Compound  Theory  Remark  Young's modulus [GPa]
amorphous Zr54Al46 oxynitride with 44% N  ML-r2SCAN+rVV10  a learned potential made the glass  157
amorphous Si76Mo20Ca4 oxide  ML-r2SCAN+rVV10  a learned potential made the glass  56
Si0.77La0.23O1.32N0.37 glass  ML-r2SCAN+rVV10  a learned potential made the glass  93
non-crystalline Fe85P11Ta4  ML-r2SCAN  a learned potential made the glass; the modulus is about 15% above a fully relaxed glass's  148
Te73Si25Bi2 glass  ML-r2SCAN+rVV10  a learned potential made the glass  16
As52Te29Ge19 glass  ML-r2SCAN+rVV10  a learned potential made the glass  27
Co55N19H19B7 glass (2.535 g/cc)  ML-r2SCAN+rVV10  a learned potential made the glass  222
TeO2-doped SiO2 glass (8 mol% TeO2)  ML-r2SCAN+rVV10  a learned potential made the glass  63
S75In17Sn8 glass  ML-r2SCAN+rVV10  a learned potential made the glass  27
Sb51La32Se17 glass  ML-r2SCAN+rVV10  a learned potential made the glass  44
SnO2-Ga2O3-Li2O glass (molar ratio 81:11.3:7.7)  ML-r2SCAN+rVV10  a learned potential made the glass  124
amorphous Zr34Si12Te54  ML-r2SCAN+rVV10  a learned potential made the glass  38
Ag44S33Nb23 glass  ML-r2SCAN+rVV10  a learned potential made the glass  61
Si0.67Al0.26Zr0.07O1.48N0.26 glass  ML-r2SCAN+rVV10  a learned potential made the glass  103
Se75Sn17As8 glass  ML-r2SCAN+rVV10  a learned potential made the glass  16
SiO2-Al2O3-B2O3-Na2O glass (molar ratio 81:9.5:7.7:1.8)  ML-r2SCAN+rVV10  a learned potential made the glass  62